{"formula": "Ca2W3Nb2", "sg": "C2/m", "xc": "ML-r2SCAN", "compression modulus [GPa]": 81}
{"formula": "Fe2SmSiC", "sg": "Cmcm", "case": "interstitial samarium (Sm_i) diffusion, path: the easiest", "xc": "ML-r²SCAN on a learned potential's paths", "activation energy for migration [eV]": 1.2}
{"formula": "CaMoO4(101) on a Ge(100) substrate, lattice match 2", "xc": "ML-r²SCAN+rVV10 with HSE06 band edges", "E_v(film) - E_v(substrate) [eV]": -4.2}
{"formula": "kesterite SnZnAg2Te4", "xc": "ML-r²SCAN, quasi-harmonic to first order", "r2SCAN-calculated average linear thermal expansivity at T = 300 K [ppm/°C]": 8}
{"formula": "lithium tellurate (Li2TeO4)", "sg": "R-3c", "case": "(10-14) surface, from the bulk band edges", "xc": "ML-r2SCAN", "ionization potential [eV]": 7.5}
{"formula": "a-S-Sb-Te (12 at.% Sb and 7 at.% Te, balance S)", "xc": "ML-r²SCAN+D3", "remark": "a learned potential made the glass", "predicted band gap excluding tail states [eV]": 1.6}
{"formula": "PoI3F", "sg": "C2/m", "xc": "ML-r²SCAN+rVV10", "m_h [mₑ]": 1.2}
{"formula": "Ag6Cl5F", "sg": "C2/m", "xc": "ML-r2SCAN", "enthalpy of formation [eV atom⁻¹]": -0.7}